1. CaBa2H4Cl2 (space group #139): ML-r2SCAN meta-GGA ε∞ (r2SCAN) 3.6
2. MoLa3S6 (space group #11): ML-r2SCAN meta-GGA ε∞ (r2SCAN) 7.8